Within ML-r2SCAN+rVV10, Ca2OS (space group P-1) is found to have a CBM effective mass of 0.62 m_e. LiZnAlF6 (space group P321) was studied in ML-r2SCAN meta-GGA, where its CBM effective mass equals 0.59 m_e. Within ML-r2SCAN meta-GGA, Rb2K3CsF6 (space group C2/m) is found to have a CBM effective mass of 0.51 m_e. Within ML-r2SCAN meta-GGA, W2Si3As3S4 (space group P-6) is found to have a CBM effective mass of 0.58 m_e. C15H12Bi2O6 (space group P-1) was studied in ML-r2SCAN+rVV10, where its CBM effective mass equals 3.8 m_e. Within ML-r2SCAN+rVV10, SnTeO4 (space group P2_1) is found to have a CBM effective mass of 0.88 m_e. Within ML-r2SCAN meta-GGA, InGe2NbO8 (space group I-4m2) is found to have a CBM effective mass of 2.08 m_e. RbK3As2O5 (space group Cm) was studied in ML-r2SCAN meta-GGA, where its CBM effective mass equals 1.65 m_e. Within ML-r2SCAN+rVV10, GeNbO3F (space group P2_1/c) is found to have a CBM effective mass of 2.09 m_e. Within ML-r2SCAN+U, MnHPO3 (space group P1) is found to have a CBM effective mass of 2.64 m_e. Within ML-r2SCAN+rVV10, CrAsS3 (space group P-1) is found to have a CBM effective mass of 1.11 m_e. Within ML-r2SCAN meta-GGA, YBiAlTe3 (space group P3m1) is found to have a CBM effective mass of 0.53 m_e. Within ML-r2SCAN meta-GGA, Y3Sc2Al3N8 (space group Imm2) is found to have a CBM effective mass of 0.50 m_e. Within ML-r2SCAN+rVV10, LiPtPaTe3 (space group Pna2_1) is found to have a CBM effective mass of 13.5 m_e. Within ML-r2SCAN meta-GGA, Eu3Ga5SnO14 (space group P321) is found to have a CBM effective mass of 23.4 m_e. Within ML-r2SCAN+U, Mn2VFeP6O21 (space group P1) is found to have a CBM effective mass of 3.2 m_e. Within ML-r2SCAN+rVV10, CsRb2BiI4 (space group P2/m) is found to have a CBM effective mass of 0.48 m_e. ordered Rb0.5K0.5MgAs (space group P4mm) was studied in ML-r2SCAN+rVV10, where its CBM effective mass equals 0.186 m_e. Within ML-r2SCAN+rVV10, CsH2I (space group Pmmn) is found to have a CBM effective mass of 0.65 m_e. Within ML-HSE06 hybrid DFT, Ba2NdPuO6 (space group Fm-3m) is found to have a CBM effective mass of 15.5 m_e. K2SnTe2 (space group Cmc2_1) was studied in ML-r2SCAN+rVV10, where its CBM effective mass equals 0.42 m_e. Nd5As2O10Cl (space group C2/m) was studied in ML-r2SCAN meta-GGA, where its CBM effective mass equals 0.99 m_e. Cs3TiOF5 (space group P6_3/mmc) was studied in ML-r2SCAN meta-GGA, where its CBM effective mass equals 32 m_e. Li7H5O (space group Cmcm) was studied in ML-r2SCAN meta-GGA, where its CBM effective mass equals 0.73 m_e. Ga2Se5 (space group I4/m) was studied in ML-r2SCAN meta-GGA, where its CBM effective mass equals 0.32 m_e. Within ML-r2SCAN meta-GGA, SrAgCoF6 (space group P-31c) is found to have a CBM effective mass of 32 m_e. CsKCu2BiBr3F6 (space group C2/m) was studied in ML-r2SCAN+rVV10, where its CBM effective mass equals 11.3 m_e. Within ML-r2SCAN meta-GGA, Sr2SmSbO6 (space group Fm-3m) is found to have a CBM effective mass of 0.40 m_e. Ca9(O2)(OH)16 (space group C2/m) was studied in ML-r2SCAN meta-GGA, where its CBM effective mass equals 0.60 m_e. Within ML-r2SCAN+rVV10, CuSe3I (space group R-3m) is found to have a CBM effective mass of 0.53 m_e. Within ML-r2SCAN meta-GGA, Zn3Be10S13 (space group P63) is found to have a CBM effective mass of 0.58 m_e. KPbReO6 (space group Imma) was studied in ML-r2SCAN meta-GGA, where its CBM effective mass equals 0.92 m_e.